These calculated values have been blurred a little, so none is exact.

Within approximate r²SCAN, the complex binding energy ((S_O–Fᵢ)⁻ formed from S_O⁰ + Fᵢ⁻, positive if bound) for the sulfur–fluorine complex (S_O–Fᵢ) in α-quartz SiO₂ (remark: F_i can rearrange into a lower defect) comes to about 0.64 eV.
The predicted complex binding energy ((Mg_Al–Hᵢ)⁺ formed from Mg_Al⁰ + Hᵢ⁺, positive if bound) for the magnesium–hydrogen complex (Mg_Al–Hᵢ) in aluminum nitride (AlN), using approximate PBE0, is 0.26 eV.
When the silicon–carbon complex (Si_C–Cᵢ) in 4H-SiC (P6₃mc) is treated with approximate r²SCAN, the complex binding energy ((Si_C–Cᵢ)⁰ formed from Si_C⁰ + Cᵢ⁰, positive if bound) is about 1.41 eV.
The complex binding energy ((Sr_Hf–Hᵢ)²⁺ formed from Sr_Hf⁺ + Hᵢ⁺, positive if bound) obtained with approximate PBE0 for the strontium–hydrogen complex (Sr_Hf–Hᵢ) in monoclinic hafnium zirconium oxide (HfZrO₄) (Pc, an ordered alloy) (remark: the host may rearrange around Sr_Hf–H_i(+2); the host may rearrange around Sr_Hf(+1)) is 0.5 eV.
Approximate r²SCAN complex binding energy ((Si_C–V_C)⁺ formed from Si_C⁰ + V_C⁺, positive if bound) for a silicon-vacancy complex (Si_C–V_C) in cubic diamond (C): about 4.56 eV.
With the approximate HSE06 functional, the complex binding energy ((In_Cd–Na_Cd)⁰ formed from In_Cd⁺ + Na_Cd⁻, positive if bound) for the indium–sodium complex (In_Cd–Na_Cd) in cadmium telluride (CdTe) works out to about 0.47 eV.
For the complex binding energy (Fermi level at the host's own trapped hole's level, positive if bound) of the silicon–oxygen complex (Si_Hf–Oᵢ) in monoclinic hafnium zirconium oxide (HfZrO₄) (Pc, an ordered alloy) (remark: the host may rearrange around O_i(+2)), approximate HSE06 yields 0.7 eV.
